Neural-network predictions for possibly hypothetical materials (not simulated directly).

ML-r²SCAN+rVV10 run on C (P63/mmc), dilute Si solute finished: solution energy relative to the elemental solute = 4.6 eV
ML-DFT (r2SCAN) run on YZn12 contact to Si(100) finished: γ_int = 1.0 J/m^2
ML-RPBE run on YNb2Co2 (I4/mmm), (111) surface finished: adsorption energy of atomic sulfur at the GGA-RPBE level = -3.2 eV
ML-r²SCAN+rVV10 with HSE06 band edges run on ZnTiO3(10−14) (ilmenite type)–Ti(0001) interface finished: electron Schottky barrier = 0.9 eV